C18H12Br4MnN2O6 [P-1, no. 2] by ML-r²SCAN+rVV10 → distance to the next valence band of its spin 0.130 eV
Cu6Sc5Y [Immm, no. 71] by ML-r2SCAN meta-GGA → permittivity at 633 nm (ε1) -2.4
Mo9Si [P63/mmc, no. 194] by ML-r2SCAN meta-GGA → magnetic moment 0.000 μB/atom
PtLa3 [I4/mmm] by ML-r2SCAN meta-GGA → permittivity at 633 nm (ε2) 19.6